Estimates, from a fitted model

# ML-estimated band gap [electron-volts]; ML-estimated melting temperature T_m [kelvins]; ML-estimated bulk modulus K [GPa]; ML-estimated formation enthalpy [eV/atom]
Sr3N2, 0.99 1500 61 -0.70
In0.28Ga0.72P (F-43m), 2.19 1400 80 -0.47
Pr3BMoO9, 3.21 1700 100 -3.16
Ag5GaSe4 (P21/m), 0.99 1100 48 -0.27
Zn0.95Cd0.05Se, 2.59 1700 63 -0.85
Zn0.7Mn0.3S, 3.41 1600 69 -1.02
In1.9Ga0.1HgSe4, 1.41 1100 34 -0.54
InSb0.05As0.95, 0.36 1100 58 -0.28